{"compound": "Zn2InAsS2", "space_group": "Cmc21", "system": "(010) surface", "method": "ML-r2SCAN+rVV10", "E_vac − E_VBM [eV]": 5.6}
{"compound": "amorphous Ta2O5–BaO–La2O3 (52.1 mol% Ta2O5, 34.7 mol% BaO, 13.2 mol% La2O3)", "method": "ML-r2SCAN+rVV10", "remark": "a learned potential made the glass", "Young's modulus E [GPa]": 71}
{"compound": "cubic strontium manganite (100)/orthorhombic ruthenium diarsenide (001), fit 3", "method": "ML-r2SCAN+rVV10 with HSE06 band edges", "valence band discontinuity ΔEv (positive if higher in SrMnO3) [eV]": -1.3}
{"compound": "CaRuSi", "space_group": "P-6m2", "system": "Ru and Si on each other's sites, charge: 0", "method": "ML-r²SCAN", "energy required to interchange two atoms on nearby lattice sites [eV]": 1.6}
{"compound": "barium cadmium sulfide BaCdS2", "space_group": "Pnma, No. 62", "system": "T = 300 K", "method": "ML-r²SCAN", "κ_lat without phonon-isotope scattering [W/(m K)]": 1.1}
{"compound": "Ca3Pd2Ni2", "space_group": "Pbcm", "system": "(110) surface", "method": "ML-GGA-PBEsol", "electron work function [eV]": 2.9}
{"compound": "W10Sb3Se17", "space_group": "Cmmm, No. 65", "method": "ML-r2SCAN+rVV10", "bare plasma frequency ωpl [eV]": 1.1}
{"compound": "amorphous Ta2O5–SiO2–TiO2 (61.3 mol% Ta2O5, 21 mol% SiO2, 17.7 mol% TiO2)", "method": "ML-r2SCAN+rVV10", "remark": "a learned potential made the glass", "Young's modulus E [GPa]": 89}